Fe3Zr/amorphous HfO2
functional: ML-r2SCAN
remark: a learned potential made the glass
work per unit area to separate the interface without relaxation: 3.17 J/m²

largely disordered Cu/amorphous ZrO2
functional: ML-r2SCAN
remark: a learned potential made the glass
work per unit area to separate the interface without relaxation: 1.04 J/m²

Ta3Sr/amorphous Al2O3, with 4.5 O/nm² at the interface
functional: ML-r2SCAN
remark: a learned potential made the glass
work per unit area to separate the interface without relaxation: 2.18 J/m²

largely disordered Ta3Pd/amorphous ZrO2
functional: ML-r2SCAN
remark: a learned potential made the glass
work per unit area to separate the interface without relaxation: 3.76 J/m²

SnZr/amorphous Al2O3
functional: ML-r2SCAN
remark: a learned potential made the glass
work per unit area to separate the interface without relaxation: 1.02 J/m²

crystalline Zr3TaN4/amorphous Al2O3, with 7 O/nm² at the interface
functional: ML-r2SCAN
remark: a learned potential made the glass
work per unit area to separate the interface without relaxation: 4.22 J/m²

ZrSi/amorphous HfSiO4
functional: ML-r2SCAN
remark: a learned potential made the glass
work per unit area to separate the interface without relaxation: 1.57 J/m²

crystalline Zr3Nb/amorphous HfO2, with 2 O/nm² at the interface
functional: ML-r2SCAN
remark: a learned potential made the glass
work per unit area to separate the interface without relaxation: 3.67 J/m²

W3Os/amorphous HfSiO4, with 4.5 O/nm² at the interface
functional: ML-r2SCAN
remark: a learned potential made the glass
work per unit area to separate the interface without relaxation: 1.63 J/m²

AlTa on amorphous ZrO2 with 7 O/nm² between them
functional: ML-r2SCAN
remark: a learned potential made the glass
work per unit area to separate the interface without relaxation: 2.88 J/m²

crystalline Cu on amorphous ZrO2 with 4.5 O/nm² between them
functional: ML-r2SCAN
remark: a learned potential made the glass
work per unit area to separate the interface without relaxation: 2.66 J/m²

Tl3Pt on amorphous Al2O3 with 4.5 O/nm² between them
functional: ML-r2SCAN
remark: a learned potential made the glass
work per unit area to separate the interface without relaxation: 1.80 J/m²

crystalline V3NbN4/amorphous HfSiO4
functional: ML-r2SCAN
remark: a learned potential made the glass
work per unit area to separate the interface without relaxation: 1.02 J/m²

AlV on amorphous SiO2
functional: ML-r2SCAN
remark: a learned potential made the glass
work per unit area to separate the interface without relaxation: 0.73 J/m²

Ca3Hf on amorphous Al2O3
functional: ML-r2SCAN
remark: a learned potential made the glass
work per unit area to separate the interface without relaxation: 2.94 J/m²

AuNi/amorphous HfO2, with 2 O/nm² at the interface
functional: ML-r2SCAN
remark: a learned potential made the glass
work per unit area to separate the interface without relaxation: 1.88 J/m²

crystalline Sc3NbN4/amorphous ZrO2, with 2 O/nm² at the interface
functional: ML-r2SCAN
remark: a learned potential made the glass
work per unit area to separate the interface without relaxation: 4.21 J/m²

MnRh/amorphous HfO2
functional: ML-r2SCAN
remark: a learned potential made the glass
work per unit area to separate the interface without relaxation: 1.97 J/m²

crystalline OsW/amorphous HfO2
functional: ML-r2SCAN
remark: a learned potential made the glass
work per unit area to separate the interface without relaxation: 2.78 J/m²

IrNb/amorphous Al2O3, with 2 O/nm² at the interface
functional: ML-r2SCAN
remark: a learned potential made the glass
work per unit area to separate the interface without relaxation: 2.90 J/m²

IrSi on amorphous SiO2
functional: ML-r2SCAN
remark: a learned potential made the glass
work per unit area to separate the interface without relaxation: 0.57 J/m²

largely disordered PtTl on amorphous HfSiO4
functional: ML-r2SCAN
remark: a learned potential made the glass
work per unit area to separate the interface without relaxation: 0.40 J/m²

Re3Ni/amorphous HfO2
functional: ML-r2SCAN
remark: a learned potential made the glass
work per unit area to separate the interface without relaxation: 2.39 J/m²

crystalline Si3Cu on amorphous SiO2
functional: ML-r2SCAN
remark: a learned potential made the glass
work per unit area to separate the interface without relaxation: 0.93 J/m²

crystalline Mo3AlN4/amorphous ZrO2
functional: ML-r2SCAN
remark: a learned potential made the glass
work per unit area to separate the interface without relaxation: 2.53 J/m²

Pd3Ta/amorphous ZrO2
functional: ML-r2SCAN
remark: a learned potential made the glass
work per unit area to separate the interface without relaxation: 1.71 J/m²

largely disordered Zr3Ni on amorphous ZrO2
functional: ML-r2SCAN
remark: a learned potential made the glass
work per unit area to separate the interface without relaxation: 4.34 J/m²

Ru3Sb on amorphous HfO2 with 4.5 O/nm² between them
functional: ML-r2SCAN
remark: a learned potential made the glass
work per unit area to separate the interface without relaxation: 2.05 J/m²

crystalline MoScC2 on amorphous HfO2 with 4.5 O/nm² between them
functional: ML-r2SCAN
remark: a learned potential made the glass
work per unit area to separate the interface without relaxation: 3.49 J/m²

GaIn/amorphous Al2O3
functional: ML-r2SCAN
remark: a learned potential made the glass
work per unit area to separate the interface without relaxation: 0.51 J/m²

crystalline Zr3WC4 on amorphous HfO2
functional: ML-r2SCAN
remark: a learned potential made the glass
work per unit area to separate the interface without relaxation: 1.79 J/m²

crystalline IrN/amorphous ZrO2
functional: ML-r2SCAN
remark: a learned potential made the glass
work per unit area to separate the interface without relaxation: 1.96 J/m²